Estimated by a model fitted to DFT

1. ZrO2, Ta(Zr) diffusing via V(Zr) [-3], tetragonal: estimated r2SCAN rate-limiting migration barrier 3.4 eV
2. SiC, vacancy-assisted I on Si sites (with V_Si) carrying total charge +1, 4H: ML-estimated r2SCAN migration barrier 5.34 eV